Crystal, Space group, Case, Method, Remark, Result
Ba3Al2V4W3O25, P-1, -, ML-r2SCAN, -, electron effective mass m* 9.3 m₀
ordered Fr₂Sr₀.₅Ca₀.₅S₂, No. 23, (110) facet, ML-r²SCAN+rVV10, -, ionization potential 3.42 eV
SrSiTeO₆, No. 149, -, ML-r2SCAN, -, static k value 8.8
potassium actinium telluride KAcTe₂, No. 166, K antisite on the Ac site (KAc), ML-r²SCAN with HSE06 band edges, further charges may be stable, donor level (+/0) above E_v 0.32 eV
zirconium tin oxide Zr₃SnO₈, No. 167, -, "ML-r²SCAN, quasi-harmonic to first order", -, r2SCAN-calculated average linear thermal expansivity at T = 300 K 6.6 ×10⁻⁶ K⁻¹
amorphous Co47Al44Ga9 oxynitride with 36% N, -, -, ML-r²SCAN+rVV10, a learned potential made the glass, mass density 4.33 g cm⁻³
Rh2AgZn9, P4/mmm, -, ML-r2SCAN, -, shear modulus of elasticity 42.7 GPa
amorphous Hf77Zr15Y8 oxynitride with 50% N, -, -, ML-r2SCAN, a learned potential made the glass, dielectric constant κ (static) 25.4
film of Pt₃Sn(111) on LaScO₃(010), -, -, ML-r²SCAN+rVV10 with HSE06 band edges, -, φ_Bn 3.68 eV
C₂₂H₃₀N₄O₆, No. 2, -, ML-r²SCAN+rVV10, -, valence-band hole effective mass 10.5 m₀
Hf₅Rh₄Pd intermetallic, No. 123, -, ML-r2SCAN, -, bulk modulus K 184 GPa
film of RuAl(110) on Li₂SiO₃(100), -, -, ML-r²SCAN+rVV10, this method failed a lab check, interface separation energy 0.55 J m⁻²
Zr2Pd on diamond(111), -, -, ML-r2SCAN, -, areal energy density of the interface 2.33 J m⁻²
"amorphous SiO2/HfO2 with an oxide layer of 50% Li and 50% Y, at 3.6×10¹⁴ cations/cm²", -, -, ML-r2SCAN, a learned potential made the glass; this method failed a lab check; the HfO2 is largely crystalline, shift in threshold voltage -0.668 V
manganese vanadium oxide Mn₅V₄O₁₂, No. 15, Nb dopant on a Mn site (Nb_Mn), ML-HSE06, further charges may be stable, acceptor level (0/−) above E_v 2.21 eV
copper zinc indium sulfide CuZn₂InS₄, No. 31, "Mg dopant on a Cu site (MgCu), Δμ at the growth limit of lowest defect ΔH_f", ML-r²SCAN with HSE06 band edges, further charges may be stable, ΔH_f (E_F = E_VBM + E_g/2) 0.20 eV